Approximate values: calculated results with some random noise added.

For a defect pair of Be at the Ga position and S at the O position in beta-gallium oxide, the binding energy (positive if they attract) (between neutral defects) at the approximate HSE06 hybrid DFT level of theory is 1.22 eV.
The value we adopt for the approximate HSE06 hybrid DFT binding energy (positive if they attract) (between neutral defects) of a defect pair of Ca at the Zr position and Sc at the Zr position in monoclinic zirconia (remark: the host may rearrange around Ca_Zr–Sc_Zr(0); the host may rearrange around Ca_Zr(0)) is about 0.7 eV.
Approximate HSE06 hybrid DFT | Sn on Hf's site next to interstitial H in monoclinic HfO2 (P21/c) | binding energy (positive if they attract) (between neutral defects) | about 1.1 eV
The approximate HSE06 hybrid DFT functional places the binding energy (positive if they attract) (between neutral defects) for a defect pair of N at the As position and O at the As position in gallium arsenide at 0.82 eV.
We report the approximate HSE06 hybrid DFT binding energy (positive if they attract) (between neutral defects) for a defect pair of P at the Si position and the O interstitial in 4H-silicon carbide as about 0.86 eV.
For the binding energy (positive if they attract) (between neutral defects) for a defect pair of a substitutional O impurity and a substitutional O impurity in carbon (No. 227), the approximate HSE06 hybrid DFT value is about 5.01 eV.
In this work, the binding energy (positive if they attract) (between neutral defects) for a defect pair of Be at the Al position and the N vacancy in aluminum nitride at the approximate HSE06 hybrid DFT level is about 4.8 eV.
Here the binding energy (positive if they attract) (between neutral defects) for Al on Ge's site next to N on O's site in α-quartz GeO2 (P3121) is given by approximate HSE06 hybrid DFT as 0.97 eV.
